# Estimates from a network trained on simulations (not simulated directly)

Ti5Mn9CrMo in P21/m by ML-DFT-r2SCAN => unscreened plasma energy of free electrons 2.28 eV
MgZr2Cd2O7 in C2/c by ML-r2SCAN+rVV10 => hole mass (along c) 2.23 m_e
CsRbLi2Fe4Br16 in P-4 by ML-r2SCAN+U+rVV10 => electron mass (in the ab plane) 21.9 m_e
IrMg2B2 in P4/mbm by ML-DFT-r2SCAN => magnetisation 0.018 T
Cd3V in Pm-3m by ML-DFT-r2SCAN => log moment slope with log volume 1.00
NiCoP2O8 in P2_1/m by ML-DFT-HSE06 => predicted least direct gap 1.26 eV
Rb2SrBr2F2 in I4/mmm by ML-r2SCAN+rVV10 shifted to the HSE06 gap => refractive index at 589 nm (across c) 1.61
LaPdPt2 in R-3m by ML-DFT-r2SCAN => reflectance (633 nm) 59.3 %